# Learned estimates of DFT results (not calculations)

ML-DD-RSH-CAM run on Ca2Ta2O7 (calcium pyrotantalate) (space group C2/m, monoclinic), W_Ta center (remark: further charges may be stable) finished: transition level above valence band (0/-1) = 6.72 eV
ML-r2SCAN+rVV10 with HSE06 band edges run on P2TeS6 (space group R3, rhombohedral), N_S center (remark: further charges may be stable) finished: transition level above valence band (0/-1) = 0.36 eV
ML-r2SCAN+rVV10 with HSE06 band edges run on MnGe4Se5 (space group I4, tetragonal), C_Se center (remark: further charges may be stable) finished: transition level above valence band (0/-1) = 0.05 eV
ML-HSE06 run on TlPbPSe4 (space group Pna21, orthorhombic), Pb_P center (remark: further charges may be stable) finished: transition level above valence band (0/-1) = 0.30 eV